These calculated values have been blurred a little, so none is exact

Within approximate HSE06, Si in place of one Al atom paired with interstitial H in theta-Al2O3 (remark: at or just beyond a band edge in HSE06) is found to have a transition level above valence band (0/-2) of 7.27 eV.

Sc substituting for Hf beside La replacing a Hf atom in polar orthorhombic HfO2 was studied in approximate HSE06 (remark: the host may rearrange around La_Hf–Sc_Hf(+1); the host may rearrange around La_Hf(+1)), where its reaction energy gain for La_Hf(+1) + Sc_Hf(0) → La_Hf–Sc_Hf(+1) equals 1.03 eV.